# Machine-learning estimates for known or invented materials

Task: estimate the ML-DFT-r2SCAN result for BAlN₂ (Pmc2₁).
Answer: E_f -1.33 eV/atom